Approximate values from a learned model for possibly hypothetical materials (not first-principles results)

Task: estimate the ML-r²SCAN result for tetragonal BaAu2SnSe4 (P-421c) (at a temperature of 300 K).
Answer: median group velocity of heat-carrying phonons 1.153 km/s

Task: estimate the ML-r²SCAN result for trigonal Sc3Ga5ZrO14 (P321) (at a temperature of 300 K).
Answer: median group velocity of heat-carrying phonons 3.25 km/s

Q: What does ML-r²SCAN give for monoclinic Sr2LaMoO6 (P21/c) (at a temperature of 300 K)?
A: The median group velocity of heat-carrying phonons is 2.67 km/s.

Q: What does ML-r²SCAN+rVV10 give for triclinic Pd2NiO6 (P-1) (at a temperature of 300 K)?
A: The median group velocity of heat-carrying phonons is 4.03 km/s.

Task: estimate the ML-r²SCAN result for ZnFe2Au3F13 (Cc) (at 300 K).
Answer: median group velocity of heat-carrying phonons 1.61 km/s

Task: estimate the ML-r²SCAN result for Ca7Bi2AsF5 (P31m) (at 300 K).
Answer: median group velocity of heat-carrying phonons 2.10 km/s

Task: estimate the ML-r²SCAN result for KScW2O8 (P21) (at 300 K).
Answer: median group velocity of heat-carrying phonons 2.25 km/s

Q: What does ML-r²SCAN+U give for MnZrF6·5H2O (C2) (at 300 K)?
A: The median group velocity of heat-carrying phonons is 2.39 km/s.

Q: What does ML-r²SCAN+U give for beta-cobalt sulphate (at a temperature of 300 K)?
A: The median group velocity of heat-carrying phonons is 2.97 km/s.

Task: estimate the ML-r²SCAN+rVV10 result for monoclinic BaAs3 (C2/m) (at a temperature of 300 K).
Answer: median group velocity of heat-carrying phonons 1.86 km/s

Task: estimate the ML-r²SCAN result for cubic Ca3PF3 (Pm-3m) (at a temperature of 300 K).
Answer: median group velocity of heat-carrying phonons 3.45 km/s

Q: What does ML-r²SCAN+rVV10 give for orthorhombic Nb6GaGeNO16 (Pca21) (at a temperature of 300 K)?
A: The median group velocity of heat-carrying phonons is 2.80 km/s.

Q: What does ML-r²SCAN give for monoclinic strontium diarsenate (C2/m) (at a temperature of 300 K)?
A: The median group velocity of heat-carrying phonons is 2.53 km/s.

Task: estimate the ML-r²SCAN result for tetragonal CaGeS3 (I41/a) (at a temperature of 300 K).
Answer: median group velocity of heat-carrying phonons 2.33 km/s

Task: estimate the ML-r²SCAN result for orthorhombic Rb3FeMoO6 (Pca21) (at a temperature of 300 K).
Answer: median group velocity of heat-carrying phonons 1.62 km/s

Q: What does ML-r²SCAN+U give for trigonal CoU2O6 (P321) (at a temperature of 300 K)?
A: The median group velocity of heat-carrying phonons is 2.39 km/s.

Q: What does ML-r²SCAN+U give for orthorhombic Ca7TiCr3Ni3P6O32 (Pnma) (at a temperature of 300 K)?
A: The median group velocity of heat-carrying phonons is 3.48 km/s.

Task: estimate the ML-r²SCAN+U result for triclinic BaMgNi(PO4)2 (P-1) (at a temperature of 300 K).
Answer: median group velocity of heat-carrying phonons 2.80 km/s

Q: What does ML-r²SCAN give for CuFeSc4Se4S4 (F-43m) (at 300 K)?
A: The median group velocity of heat-carrying phonons is 2.58 km/s.

Q: What does ML-r²SCAN give for cubic Bi3Al5S12 (Ia-3d) (at a temperature of 300 K)?
A: The median group velocity of heat-carrying phonons is 1.69 km/s.

Q: What does ML-r²SCAN give for triclinic BaInSnBiS6 (P-1) (at a temperature of 300 K)?
A: The median group velocity of heat-carrying phonons is 1.77 km/s.

Q: What does ML-r²SCAN give for Ba2MgB6O12 (R-3) (at 300 K)?
A: The median group velocity of heat-carrying phonons is 2.98 km/s.

Q: What does ML-r²SCAN give for cubic SbRhTe (P213) (at a temperature of 300 K)?
A: The median group velocity of heat-carrying phonons is 2.44 km/s.

Task: estimate the ML-r²SCAN result for orthorhombic Sr3BCNCl2 (Pnma) (at a temperature of 300 K).
Answer: median group velocity of heat-carrying phonons 2.04 km/s

Q: What does ML-r²SCAN+U give for Ca3Mn2Fe(CO3)6 (P-1) (at 300 K)?
A: The median group velocity of heat-carrying phonons is 3.10 km/s.

Q: What does ML-r²SCAN+rVV10 give for orthorhombic CaThBr6 (Pmma) (at a temperature of 300 K)?
A: The median group velocity of heat-carrying phonons is 1.54 km/s.

Task: estimate the ML-r²SCAN+U result for monoclinic Cu2PdF8 (C2/m) (at a temperature of 300 K).
Answer: median group velocity of heat-carrying phonons 2.31 km/s

Task: estimate the ML-r²SCAN result for orthorhombic strontium metavanadate (C222) (at a temperature of 300 K).
Answer: median group velocity of heat-carrying phonons 2.46 km/s

Task: estimate the ML-r²SCAN result for tetragonal Ba6Y2Ti4O17 (P4/mcc) (at a temperature of 300 K).
Answer: median group velocity of heat-carrying phonons 2.73 km/s

Q: What does ML-r²SCAN+rVV10 give for monoclinic Sr4Mg2As2Se3 (C2) (at a temperature of 300 K)?
A: The median group velocity of heat-carrying phonons is 2.12 km/s.

Q: What does ML-r²SCAN give for cubic cadmium hexafluorozirconate (Fm-3m) (at a temperature of 300 K)?
A: The median group velocity of heat-carrying phonons is 2.87 km/s.

Task: estimate the ML-r²SCAN result for orthorhombic Mg2BeO3 (Cmc21) (at a temperature of 300 K).
Answer: median group velocity of heat-carrying phonons 4.95 km/s